Surrogate-model predictions

## alpha-Al$_{2}$O$_{3}$, Mg–Fe complex (Mg$_\text{Al}$–Fe$_\text{Al}$)
ML-HSE06 hybrid DFT results
E$_{bind}$ (energy cost of separating the pair) for Fermi level at the valence band maximum: 0.15 eV

## monoclinic ZrO$_{2}$, Zr–B complex (Zr$_\text{i}$–B$_\text{Zr}$)
ML-HSE06 hybrid DFT results
E$_{bind}$ (energy cost of separating the pair) for (B$_\text{Zr}$–Zr$_\text{i}$)$^{+}$ formed from B$_\text{Zr}^{-}$ + Zr$_\text{i}^{2+}$: 2.71 eV

## rutile TiO2 in P42/mnm, P on Ti's site next to Zr on Ti's site
ML-HSE06 hybrid DFT results
E$_{bind}$ (energy cost of separating the pair) for neutral defects: 0.04 eV

## monoclinic HfO$_{2}$ in P2$_{1}$/c, Si–Ba complex (Si$_\text{O}$–Ba$_\text{Hf}$)
ML-HSE06 hybrid DFT results
E$_{bind}$ (energy cost of separating the pair) for (Ba$_\text{Hf}$–Si$_\text{O}$)$^{6+}$ formed from Ba$_\text{Hf}^{0}$ + Si$_\text{O}^{6+}$: 2.53 eV

## InP, Be–Al complex (Be$_\text{i}$–Al$_\text{In}$)
ML-estimated HSE06 hybrid DFT results
E$_{bind}$ (energy cost of separating the pair) for (Al$_\text{In}$–Be$_\text{i}$)$^{0}$ formed from Al$_\text{In}^{0}$ + Be$_\text{i}^{0}$: 0.16 eV

## GaN, Cr–In complex (Cr$_\text{i}$–In$_\text{Ga}$)
ML-estimated HSE06 hybrid DFT results
E$_{bind}$ (energy cost of separating the pair) for (In$_\text{Ga}$–Cr$_\text{i}$)$^{2+}$ formed from In$_\text{Ga}^{0}$ + Cr$_\text{i}^{2+}$: 0.1 eV

## CuAu-I ordered InGaAs2 in P-4m2, F on As's site next to P on In's site, an ordered alloy
ML-predicted HSE06 hybrid DFT results
E$_{bind}$ (energy cost of separating the pair) for (F$_\text{As}$–P$_\text{In}$)$^{2+}$ formed from F$_\text{As}^{0}$ + P$_\text{In}^{2+}$: 1.24 eV

## zinc-blende SiGe in F-43m, B on Ge's site next to S on Ge's site, an ordered alloy
ML-predicted HSE06 hybrid DFT results
E$_{bind}$ (energy cost of separating the pair) for Fermi level at the valence band maximum: 0.46 eV